Wherever a method is named below, the value is a machine-learned estimate of what it would give, not a calculation or measurement. Some random noise has been added.

The short answer is that the ML-estimated r²SCAN dopant segregation energy for an interface between PtSn (relaxed from COD 1539840) and Si(110) containing the Al interstitial (remark: an idealized interface) is -2.5 eV.
At the ML-estimated r²SCAN level, the segregation energy (minimum dopant energy over interface sites minus its energy within the semiconductor) for the Ru (hcp)/Si(110) heterointerface hosting one Co atom in an interstitial position (remark: an idealized interface) is -3.1 eV.
In this work, the interface segregation energy (lowest-energy interface site minus semiconductor bulk site) for one W atom in an interstitial position placed at the Sr5Ge3-on-Si(110) interface (remark: an idealized interface) at the ML-estimated r²SCAN level is about -2.29 eV.
The table lists the ML-estimated r²SCAN segregation energy (negative when the best interface site is more stable than a site inside the semiconductor) for one Ru atom in an interstitial position sitting between the Ta2AlC (MAX phase) film and the Si(111) surface (remark: an idealized interface) as -3.21 eV.
For an interface between CaGe2 (CaSi2 type) and Si(111) containing one Mn atom in an interstitial position (remark: an idealized interface), the ML-estimated r²SCAN segregation energy (final minus initial energy as the dopant leaves the semiconductor interior for the best interface site) is -0.44 eV.
ML-estimated r²SCAN predicts the segregation energy for a single N atom replacing Ge located at the Ge(100)/PdIn (CsCl type) boundary (remark: an idealized interface) to be -1.6 eV.
Within the ML-estimated r²SCAN approximation, the interface segregation energy for the N_Ge substitutional defect at an interface site in the MnSi/Ge(100) stack (remark: an idealized interface) takes the value -2.2 eV.
